# Estimates from a network trained on simulations for known or invented materials

ML-r2SCAN+rVV10 with HSE06 band edges gives F-43m CdTe(110) on Fm-3m CaO(100) a band offset VBM(CdTe) − VBM(CaO) of 1.0 eV. ML-r2SCAN+rVV10 with HSE06 band edges gives Ta2O5 (100)/YF3 (010), lattice match 2 a band offset VBM(Ta2O5) − VBM(YF3) of 2.5 eV. ML-r2SCAN+rVV10 with HSE06 band edges predicts that Zn2V2O7 (021)/WS2 (0001) has a band offset VBM(Zn2V2O7) − VBM(WS2) of -3.1 eV. ML-r2SCAN+rVV10 with HSE06 band edges predicts that P-4m2 AlGaAs2(100) [zincblende (110)] on I-42m Cu2HgSiTe4(001) has a band offset VBM(AlGaAs2) − VBM(Cu2HgSiTe4) of -0.6 eV. ML-r2SCAN+rVV10 with HSE06 band edges gives CaCrO4 (100)/NaCl (110), lattice match 3 a band offset VBM(CaCrO4) − VBM(NaCl) of -0.7 eV. ML-r2SCAN+rVV10 with HSE06 band edges gives rhombohedral InSe (0001)/AgAlSe2 (101) a band offset VBM(InSe) − VBM(AgAlSe2) of 0.3 eV. ML-r2SCAN+rVV10 with HSE06 band edges gives P63/mmc GaSe(0001) on Pnma MoO3(100) a band offset VBM(GaSe) − VBM(MoO3) of 3.0 eV. ML-r2SCAN+rVV10 with HSE06 band edges predicts that MgF2 (100)/cubic CdSe (110) has a band offset VBM(MgF2) − VBM(CdSe) of -5.1 eV. ML-r2SCAN+rVV10 with HSE06 band edges gives CaMg2Sb2 (0001)/BeSe (100) a band offset VBM(CaMg2Sb2) − VBM(BeSe) of 1.3 eV. ML-r2SCAN+rVV10 with HSE06 band edges gives WS2 (0001)/BaAgSb (10-10) a band offset VBM(WS2) − VBM(BaAgSb) of -1.5 eV. ML-r2SCAN+rVV10 with HSE06 band edges gives Ar (111)/Sr2TiO4 (110) a band offset VBM(Ar) − VBM(Sr2TiO4) of -4.7 eV. ML-r2SCAN+rVV10 with HSE06 band edges predicts that rhombohedral MoS2 (0001)/InSe (0001) (P63/mmc), lattice match 2 has a band offset VBM(MoS2) − VBM(InSe) of 0.0 eV. ML-r2SCAN+rVV10 with HSE06 band edges gives Cmcm InPO4(011) on Fd-3m MgIn2S4(100) a band offset VBM(InPO4) − VBM(MgIn2S4) of -1.4 eV. ML-r2SCAN+rVV10 with HSE06 band edges predicts that MgS (100)/BaS (100), lattice match 2 has a band offset VBM(MgS) − VBM(BaS) of -0.1 eV. ML-r2SCAN+rVV10 with HSE06 band edges predicts that Te (10-10)/CdZnTe2 (100) [zincblende (110)] has a band offset VBM(Te) − VBM(CdZnTe2) of 0.4 eV. ML-r2SCAN+rVV10 with HSE06 band edges gives P-43m Cu3VSe4(110) on Pnma Bi2S3(100) a band offset VBM(Cu3VSe4) − VBM(Bi2S3) of 1.3 eV.